Machine-learning estimates, not calculations

## α-Al2O3, one K atom in an interstitial position immediately neighbouring Zr substituting for Al
ML-estimated HSE06 results
binding energy (positive if they attract) (Zr_Al(0) + K_i(+1) → Zr_Al–K_i(+1)): 0.3 eV

## molybdenite (MoS2) in P63/mmc, C on Mo's site next to Li on Mo's site
ML-predicted HSE06 results
energy released by the reaction C_Mo(-1) + Li_Mo(-2) → C_Mo–Li_Mo(-3): 0.64 eV

## fluorite CaF2, B on Ca's site next to Ga on Ca's site
ML-HSE06 results
binding energy for B_Ca(-2) + Ga_Ca(-1) → B_Ca–Ga_Ca(-3): 1.03 eV

## zinc-blende ZnSe, Li on Zn's site next to W on Zn's site
ML-estimated HSE06 results
binding energy with pair and constituents neutral: 2.02 eV

## bixbyite In2O3, C on In's site next to a vacancy of In
estimated HSE06 results
reaction energy gain for C_In(+1) + v_In(-1) → C_In–v_In(0): 1.64 eV

## monoclinic HfO2 in P21/c, Y occupying one Hf site adjacent to Ag occupying one Hf site
ML-predicted HSE06 results
fixed-charge binding energy for Ag_Hf(+1) + Y_Hf(0) → Ag_Hf–Y_Hf(+1): 0.74 eV

## β-Ga2O3, Al-on-Ga substitution and the N-on-O substitution on neighbouring sites
ML-estimated HSE06 results
remark: shallow levels aren't counted
transition level above valence band (0/-1): 2.51 eV

## wurtzite AlN, Ga on Al's site next to Sn on Al's site
surrogate HSE06 results
E_B (neutral): 0.01 eV